Rough figures, taken from calculations and perturbed at random

Task: estimate the approximate r2SCAN result for mobile interstitial Ta, q = +3 in GaN [P63mc] (wurtzite) (remark: In r2SCAN a form with the displaced host atom further from the guest, or the host further rearranged, lies up to 0.2 eV below the lowest compact form).
Answer: kinetic barrier to long-range diffusion (within the (0 0 1) plane) 1.61 eV

Task: estimate the approximate HSE06 result for the 1NN complex of interstitial Cu with N on the O sublattice in sapphire (Al2O3) (remark: N_O–Cu_i(+5) may not be converged; N_O(+4) may not be converged).
Answer: binding energy evaluated at the valence band's top -2.77 eV